Neither calculated nor measured, every value below is a machine-learned model's estimate of what the named method would find. Some random noise has been added.

The table lists the ML-predicted hybrid DFT (HSE06) complex binding energy (> 0 is attractive) for neutral pair from neutral constituents for As on Zn's site next to Y on Zn's site in zinc-blende ZnSe (F-43m) as 0.6 eV.
ML-predicted hybrid DFT (HSE06) pairing energy for neutral defects (energy cost of separating the pair) for Au on Ge's site next to Pt on Si's site in zinc-blende SiGe (F-43m, an ordered alloy): 0.6 eV.
According to ML-predicted hybrid DFT (HSE06), the binding energy of the added interstitial for germanium containing Hf at an interstitial site attached to a cluster of one Zn substituted next to a vacancy (remark: all defects neutral) equals 3.0 eV.
In the case of B substituting for Ge at the Zn/Ge(001) interface (remark: an idealized interface), the segregation energy (minimum dopant energy over interface sites minus its energy within the semiconductor) from ML-predicted DFT (r2SCAN) is about -0.20 eV.
